Compound  Theory  Remark  V$_t$ shift [V]
a-SiO$_2$/a-HfO$_2$ (oxide layer: 75% Dy + 25% Yb)  ML-r2SCAN meta-GGA  a learned potential made the glass; this method failed a lab check; the HfO2 is largely crystalline  -0.368